Machine-learning estimates (not calculations).

Compound	Method	Valence band step from Y$_2$MoO$_6$ to Ar [eV]
cubic argon (100) on a monoclinic Y$_2$MoO$_6$ (100) substrate, coincidence cell 2	ML-r2SCAN+rVV10 with HSE06 band edges	-4.45